Machine-learning estimates, not calculations

With ML-HSE06 hybrid DFT, we obtain for interstitial vanadium adjacent to a Bi substitutional in elemental silicon an E$_b$ (isolated defects minus complex) for Bi$_{Si}^{0}$ + vanadium$_{i}^{0}$ → (Bi$_{Si}$-vanadium$_{i}$)$^{0}$ of 0.55 eV.

With ML-HSE06 hybrid DFT, we obtain for Sr on the Ga site adjacent to B on the Ga site (Sr$_{Ga}$–B$_{Ga}$) in gallium(III) arsenide an E$_b$ (isolated defects minus complex) for B$_{Ga}^{0}$ + Sr$_{Ga}^{0}$ → (B$_{Ga}$-Sr$_{Ga}$)$^{0}$ of 0.48 eV.

With ML-predicted HSE06 hybrid DFT, we obtain for Ca on the Zr site adjacent to As on the O site (Ca$_{Zr}$–As$_{O}$) in ordered Hf$_{0.5}$Zr$_{0.5}$O$_2$ [No. 7] (ordered alloy structure) an E$_b$ (isolated defects minus complex) for As$_{O}^{-1}$ + Ca$_{Zr}^{-2}$ → (As$_{O}$-Ca$_{Zr}$)$^{-3}$ of -0.32 eV.

With ML-HSE06 hybrid DFT, we obtain for Ti on the Al site adjacent to C on the Al site (Ti$_{Al}$–C$_{Al}$) in θ-aluminium oxide [No. 12] an E$_b$ (isolated defects minus complex) for neutral defects of 0.87 eV.

With ML-HSE06 hybrid DFT, we obtain for Ni on Al's site next to interstitial Na in wurtzite AlN [P63mc] an E$_b$ (isolated defects minus complex) for Fermi level at the conduction band minimum of 1.59 eV.

With ML-HSE06 hybrid DFT, we obtain for Te on the P site adjacent to C on the P site (Te$_{P}$–C$_{P}$) in gallium(III) phosphide an E$_b$ (isolated defects minus complex) for C$_{P}^{-1}$ + Te$_{P}^{+1}$ → (C$_{P}$-Te$_{P}$)$^{0}$ of 0.46 eV.

With surrogate HSE06 hybrid DFT, we obtain for Mg on the Y site adjacent to Al on the Y site (Mg$_{Y}$–Al$_{Y}$) in cubic yttrium(III) oxide an E$_b$ (isolated defects minus complex) for Al$_{Y}^{0}$ + Mg$_{Y}^{-1}$ → (Al$_{Y}$-Mg$_{Y}$)$^{-1}$ of 0.21 eV.

With ML-HSE06 hybrid DFT, we obtain for Sr on Ti's site next to interstitial Cl in anatase TiO2 [I41/amd] an E$_b$ (isolated defects minus complex) for Sr$_{Ti}^{-2}$ + Cl$_{i}^{-1}$ → (Sr$_{Ti}$-Cl$_{i}$)$^{-3}$ of 0.4 eV.

With estimated HSE06 hybrid DFT, we obtain for interstitial Co adjacent to interstitial Co (Co$_{i}$–Co$_{i}$) in cubic diamond (carbon) an E$_b$ (isolated defects minus complex) for Fermi level in the middle of the gap of -0.68 eV.

With estimated HSE06 hybrid DFT, we obtain for Ga on the O site adjacent to F on the O site (Ga$_{O}$–F$_{O}$) in rhombohedral lanthanum aluminum oxide [No. 167] an E$_b$ (isolated defects minus complex) for F$_{O}^{+1}$ + Ga$_{O}^{0}$ → (F$_{O}$-Ga$_{O}$)$^{+1}$ of 0.37 eV.

Calculations on a missing N atom adjacent to Ca on the Si site (v$_{N}$–Ca$_{Si}$) in beta-trisilicon tetranitride with estimated HSE06 hybrid DFT yield an E$_b$ (isolated defects minus complex) for Ca$_{Si}^{+1}$ + v$_{N}^{+1}$ → (Ca$_{Si}$-v$_{N}$)$^{+2}$ of 3.76 eV.

With ML-predicted HSE06 hybrid DFT, we obtain for Ga on the C site adjacent to Be on the Si site (Ga$_{C}$–Be$_{Si}$) in 4H-carborundum an E$_b$ (isolated defects minus complex) for Be$_{Si}^{0}$ + Ga$_{C}^{+1}$ → (Be$_{Si}$-Ga$_{C}$)$^{+1}$ of 3.1 eV.

Calculations on Si on the La site adjacent to Si on the La site (Si$_{La}$–Si$_{La}$) in hexagonal lanthanum(III) oxide with ML-estimated HSE06 hybrid DFT yield an E$_b$ (isolated defects minus complex) for Si$_{La}^{-1}$ + Si$_{La}^{-1}$ → (Si$_{La}$-Si$_{La}$)$^{-2}$ of 0.65 eV.

Calculations on Ta on the Ga site adjacent to Ag on the Ga site (Ta$_{Ga}$–Ag$_{Ga}$) in indium gallium zinc oxide [No. 10] (ordered alloy structure) with ML-predicted HSE06 hybrid DFT yield an E$_b$ (isolated defects minus complex) for Ag$_{Ga}^{-2}$ + Ta$_{Ga}^{+2}$ → (Ag$_{Ga}$-Ta$_{Ga}$)$^{0}$ of 1.61 eV.

With ML-predicted HSE06 hybrid DFT, we obtain for interstitial Cr adjacent to N on the O site (Cr$_{i}$–N$_{O}$) in cubic indium sesquioxide an E$_b$ (isolated defects minus complex) for N$_{O}^{-1}$ + Cr$_{i}^{+2}$ → (N$_{O}$-Cr$_{i}$)$^{+1}$ of 1.54 eV.

With ML-estimated HSE06 hybrid DFT, we obtain for Zr on Zn's site next to interstitial Fe in wurtzite ZnO [P63mc] an E$_b$ (isolated defects minus complex) for Zr$_{Zn}^{+2}$ + Fe$_{i}^{+1}$ → (Zr$_{Zn}$-Fe$_{i}$)$^{+3}$ of -1.06 eV.